Rough figures, taken from calculations and perturbed at random

compound; system; functional; fixed-charge binding energy for Si_Zr(0) + O_i(0) → Si_Zr–O_i(0) [eV]
baddeleyite (ZrO2); O interstitial beside Si substituting for Zr; approximate HSE06; 0.78